formula & symmetry & theory & predicted band gap [eV] \\
\hline
Ca₆Zr₂Mn₂Cu₁₂Ag₉Ge₅ & #115 & ML-hybrid DFT (HSE06) & 0.00 \\
Cu₆As₄S₉ & #4 & ML-hybrid DFT (HSE06) & 1.14 \\
ZnSi₃O₇ & #9 & ML-HSEsol & 6.37 \\
K₄Mn₁₅Se₂₁ & #12 & ML-hybrid DFT (HSE06) & 0.00 \\
Li₃BaSr₂Bi₃ & #82 & ML-hybrid DFT (HSE06) & 1.19 \\
HfAl₄C₄ & #166 & ML-hybrid DFT (HSE06) & 0.00 \\
Mg₁₃Se₇S₆ & #166 & ML-DD-RSH-CAM with spin-orbit coupling & 3.37 \\
BaB₅O₇N & #33 & ML-hybrid DFT (HSE06) & 7.69 \\
Nb₂PS₂ & #194 & ML-hybrid DFT (HSE06) & 0.00 \\
Ca2LaMgNb3O12 & P43212 & ML-DD-r2SCANH with spin-orbit coupling & 5.52 \\
C₁₂H₁₆I₂ & #14 & ML-hybrid DFT (HSE06) & 4.38 \\
Mg₂PtNb₄Se₁₂ & #12 & ML-hybrid DFT (HSE06) & 0.00 \\
At₂RuI₆ & #152 & ML-HSE06+D3 & 1.54 \\
Rb2Ga13Sb3Ir6 & P21 & ML-hybrid DFT (HSE06) & 0.07 \\
PuBrI₃ & #63 & ML-hybrid DFT (HSE06) & 1.05 \\
Li₃C₂I & #160 & ML-DD-r2SCANH with spin-orbit coupling & 4.81 \\
diboron trisulfide & #1 & ML-GW (G0W0@HSE06) & 3.93 \\
LiMn₂HfSe₆ & #164 & ML-hybrid DFT (HSE06) & 0.00 \\
NH4SnCl3 & Pmc21 & ML-hybrid DFT (HSE06) & 3.09 \\
AgHgAlBr₆ & #163 & ML-hybrid DFT (HSE06) & 2.26 \\
K3LiU2Sb6 & C2/m & ML-hybrid DFT (HSE06) & 0.71 \\
MgZn2S3 & Cc & an ML model of an optimally tuned hybrid with spin-orbit coupling & 4.45 \\
CsEuPd2F8 & I422 & ML-hybrid DFT (HSE06) & 1.96 \\
Na2Hg(SeO3)2 & C2/m & ML-hybrid DFT (HSE06) & 3.85 \\
ordered CsTe₀.₇₅Se₀.₂₅ & #55 & ML-hybrid DFT (HSE06) & 1.69 \\
Gd3CuO6 & P-1 & ML-hybrid DFT (HSE06) & 2.14 \\
Ag₆Cd₃Sb₄Se₉S₃ & #146 & ML-hybrid DFT (HSE06) & 1.59 \\
BaZnSb2 & P-62m & ML-hybrid DFT (HSE06) & 0.00 \\
CaLa₂TlF₁₁ & #4 & ML-hybrid DFT (HSE06) & 5.64 \\
Pt5InSn & P4/mmm & ML-hybrid DFT (HSE06) & 0.00 \\
C₁₇H₁₃FO₄S & #5 & ML-hybrid DFT (HSE06) & 4.29 \\
Ba₄Mn₃ScO₁₂ & #166 & ML-hybrid DFT (HSE06) & 0.00 \\